Crystal & Method & Remark & n-type barrier height [eV] \\
\hline
Zn(10-10)/single-layer Bi2Se3 junction & ML-r2SCAN+rVV10 with HSE06 band edges & this method failed a lab check & -0.78 \\
Pd(111)/single-layer MoSi2N4 junction & ML-r2SCAN+rVV10 with HSE06 band edges & this method failed a lab check & 0.70 \\
Fe(100)/single-layer WSe2 junction & ML-r2SCAN+rVV10 with HSE06 band edges & this method failed a lab check & 0.50 \\
Au(100)/single-layer SnO junction & ML-r2SCAN+rVV10 with HSE06 band edges & this method failed a lab check & 1.57 \\
VS2/single-layer SnS2 junction & ML-r2SCAN+rVV10 with HSE06 band edges & this method failed a lab check & 0.61 \\
Ru(0001)/single-layer SnS junction & ML-r2SCAN+rVV10 with HSE06 band edges & this method failed a lab check & 0.82 \\
NbS2/single-layer GeS junction & ML-r2SCAN+rVV10 with HSE06 band edges & this method failed a lab check & 2.21 \\
NiSi2(111)/single-layer GaS junction & ML-r2SCAN+rVV10 with HSE06 band edges & this method failed a lab check & 0.97 \\
RuO2(110)/single-layer HfSe2 junction & ML-r2SCAN+rVV10 with HSE06 band edges & this method failed a lab check & 0.70 \\
PtTe/single-layer ZrS2 junction & ML-r2SCAN+rVV10 with HSE06 band edges & this method failed a lab check & 0.29 \\
monolayer phosphorene on Cu(111) & ML-r2SCAN+rVV10 with HSE06 band edges & this method failed a lab check & 0.46 \\
monolayer PtSe2 on Td-WTe2 & ML-r2SCAN+rVV10 with HSE06 band edges & this method failed a lab check & 0.74 \\
Ti3C2Cl2/single-layer MoTe2 junction & ML-r2SCAN+rVV10 with HSE06 band edges & this method failed a lab check & 0.88 \\
VTe2/single-layer PtTe2 junction & ML-r2SCAN+rVV10 with HSE06 band edges & this method failed a lab check & 0.75 \\
Fe(110)/single-layer MoTe2 junction & ML-r2SCAN+rVV10 with HSE06 band edges & this method failed a lab check & 0.67 \\
Ag(100)/single-layer h-BN junction & ML-r2SCAN+rVV10 with HSE06 band edges & this method failed a lab check & 2.47 \\